{"compound": "OZr4Zn3", "space_group": "Cm", "method": "ML-DFT (r2SCAN)", "400–700 nm absorption cross section per volume of a sphere in water in the small-particle limit [μm²/μm³]": 16.0}
{"compound": "Ba₂MgAg₄Ga₃", "space_group": "#65", "method": "ML-DFT (r2SCAN)", "400–700 nm absorption cross section per volume of a sphere in water in the small-particle limit [μm²/μm³]": 27.2}
{"compound": "BaMgZn", "space_group": "C2/m", "method": "ML-DFT (r2SCAN)", "400–700 nm absorption cross section per volume of a sphere in water in the small-particle limit [μm²/μm³]": 24.8}
{"compound": "La₄Zn₁₁Pd₆Rh₂", "space_group": "#10", "method": "ML-DFT (r2SCAN)", "400–700 nm absorption cross section per volume of a sphere in water in the small-particle limit [μm²/μm³]": 20.8}